compound	space group	method	largest harvesting figure [GPa]
Sr$_{2}$OS	I$\bar{4}$2d	ML-r2SCAN	7.14
BaAl(BO$_{3}$)F$_{2}$	P$\bar{6}$2c	ML-r2SCAN	0.57
Ca$_{2}$OS	Cm	ML-r2SCAN	3.97
Sr$_{2}$In$_{5}$As$_{5}$	F$\bar{4}$3m	ML-r2SCAN	0.32
Zn$_{2}$OsO$_{4}$	P4$_{1}$22	ML-r2SCAN and PBEsol+U	0.07
BiAl15O24	C2	ML-r2SCAN	3.01
RbTe	Cm	ML-r2SCAN+rVV10 and r2SCAN	0.07
Nb7TcB8O32	I-42m	ML-r2SCAN	1.66
HgZnSeS	R3m	ML-r2SCAN	1.45
CaMg$_{3}$SnMoN$_{6}$	I4mm	ML-r2SCAN	5.19
Zn$_{2}$HfSnO$_{6}$	R3	ML-r2SCAN	2.40
In$_{5}$As$_{2}$PSe$_{3}$	Pmm2	ML-r2SCAN	0.36